These calculated values have been blurred a little, so none is exact

Crystal	Symmetry	System	Theory	Remark	Result
monoclinic ZrO2	P21/c	Ca on Zr's site next to La on Zr's site	approximate HSE06	the host may rearrange around Ca_Zr–La_Zr(0); the host may rearrange around Ca_Zr(0)	association energy for Ca_Zr(0) + La_Zr(0) → Ca_Zr–La_Zr(0) 0.79 eV
4H-SiC	-	nearest-neighbor pair of substitutional sulfur on the carbon sublattice and sulfur substituting for carbon	approximate HSE06	-	energy released by the reaction S_C(0) + S_C(+1) → S_C–S_C(+1) -0.43 eV
monoclinic HfO2	-	interstitial O paired with interstitial O	approximate HSE06	O_i–O_i(-4) may not be converged	binding energy of the -4 complex -0.84 eV